Estimated by a model fitted to DFT

orthorhombic Gd3NbO7 (100)/orthorhombic tantalum(V) nitride (001) junction
functional: estimated r²SCAN+rVV10
work of separation: 1.99 J/m²

Sr(001) on Ti2N(111) (anti-rutile structure)
functional: estimated r²SCAN+rVV10
remark: this method has passed no lab check, and failed one on pairs that react
work of separation: 1.29 J/m²

cubic lanthanum (100)/hexagonal gallium nitride (10-10) junction
functional: estimated r²SCAN+rVV10
remark: this method failed a lab check: work of separation
work of separation: 2.53 J/m²

Cu3Au(111) on NaCl(110) (rock salt structure)
functional: estimated r²SCAN+rVV10
remark: this method failed a lab check: a work of adhesion's change between two substrates
work of separation: 0.57 J/m²

trigonal SrMg2Sb2 (0001)/rhombohedral sodium yttrium sulfide (0001) junction
functional: estimated r²SCAN+rVV10
work of separation: 0.52 J/m²

cubic strontium titanate (100)/orthorhombic strontium bismuth tantalate (100) junction
functional: estimated r²SCAN+rVV10
work of separation: 1.92 J/m²

1T'-MoTe2 (001)/half-Heusler lithium zinc phosphide (110) junction
functional: estimated r²SCAN+rVV10
remark: this method failed a lab check: work of separation
work of separation: 0.33 J/m²

monoclinic ScAl3N4 (010) [wurtzite (11-20)]/orthorhombic magnesium germanium nitride (010) junction
functional: estimated r²SCAN+rVV10
work of separation: 4.27 J/m²